amorphous Ge51S34Sb15
functional: ML-HSE06
remark: a learned potential made the glass
estimated electronic gap not counting tail states: 1.54 eV

amorphous Sb25Ga19Al25Te31
functional: ML-r²SCAN+D3
remark: a learned potential made the glass
estimated electronic gap not counting tail states: 1.42 eV

amorphous Si71Al21Y8 oxide
functional: ML-HSE06
remark: a learned potential made the glass
estimated Eg (with band tails): 5.93 eV

amorphous Ge37Ga5Se27Te31
functional: ML-r²SCAN+D3
remark: a learned potential made the glass
estimated electronic gap not counting tail states: 1.17 eV

amorphous Sb33Te67
functional: ML-HSE06
remark: a learned potential made the glass
estimated electronic gap not counting tail states: 1.14 eV

amorphous As19Te17Se64
functional: ML-r²SCAN+D3
remark: a learned potential made the glass
estimated electronic gap not counting tail states: 1.37 eV

amorphous Ga0.1Sb0.3Se0.6
functional: ML-r²SCAN+D3
remark: a learned potential made the glass
estimated electronic gap not counting tail states: 1.51 eV

amorphous Se60As26Te9Ge5
functional: ML-HSE06
remark: a learned potential made the glass
estimated electronic gap not counting tail states: 2.07 eV

amorphous Sb68Se24As8
functional: ML-HSE06
remark: a learned potential made the glass
estimated electronic gap not counting tail states: 1.25 eV

amorphous Ti0.54Si0.37Al0.09O1.73N0.15
functional: ML-HSE06
remark: a learned potential made the glass
estimated Eg (with band tails): 3.60 eV

amorphous Sr65Si24Ta11 oxide
functional: ML-HSE06
remark: a learned potential made the glass
estimated Eg (with band tails): 4.85 eV

amorphous Al2O3-La2O3-SiO2 (18.5 mol% La2O3 and 14.8 mol% SiO2, balance Al2O3)
functional: ML-HSE06
remark: a learned potential made the glass
estimated Eg (with band tails): 5.37 eV

amorphous Al2O3-Y2O3-SiO2 (20.4 mol% Y2O3 and 5.8 mol% SiO2, balance Al2O3)
functional: ML-r²SCAN
remark: a learned potential made the glass
estimated Eg (with band tails): 4.25 eV

amorphous Se52Si17S16Ga15
functional: ML-r²SCAN+D3
remark: a learned potential made the glass
estimated electronic gap not counting tail states: 1.99 eV

amorphous SiO2-MgO-Al2O3 (29.1 mol% MgO and 11.7 mol% Al2O3, balance SiO2)
functional: ML-HSE06
remark: a learned potential made the glass
estimated Eg (with band tails): 5.50 eV

amorphous MgO-SiO2-Al2O3 (33.5 mol% SiO2 and 11.7 mol% Al2O3, balance MgO)
functional: ML-r²SCAN
remark: a learned potential made the glass
estimated Eg (with band tails): 4.09 eV

amorphous Se84Si10Ge6
functional: ML-r²SCAN+D3
remark: a learned potential made the glass
estimated electronic gap not counting tail states: 1.79 eV

amorphous As81Y19 oxynitride with 32% N
functional: ML-HSE06
remark: a learned potential made the glass
estimated Eg (with band tails): 3.45 eV

amorphous Mg68La20Si12 oxide
functional: ML-r²SCAN
remark: a learned potential made the glass
estimated Eg (with band tails): 3.82 eV

amorphous Al2O3-Sc2O3-MgO (36.1 mol% MgO and 23.8 mol% Sc2O3, balance Al2O3)
functional: ML-HSE06
remark: a learned potential made the glass
estimated Eg (with band tails): 5.15 eV

amorphous Se44Te42Sb14
functional: ML-HSE06
remark: a learned potential made the glass
estimated electronic gap not counting tail states: 1.31 eV

amorphous Al2O3-SiO2-Sc2O3 (41.3 mol% SiO2 and 13.5 mol% Sc2O3, balance Al2O3)
functional: ML-r²SCAN
remark: a learned potential made the glass
estimated Eg (with band tails): 4.31 eV

amorphous Y2O3-doped SiO2 (3.6 mol% Y2O3)
functional: ML-r²SCAN
remark: a learned potential made the glass
estimated Eg (with band tails): 5.12 eV

amorphous As29Se27Sb23Te21
functional: ML-HSE06
remark: a learned potential made the glass
estimated electronic gap not counting tail states: 1.58 eV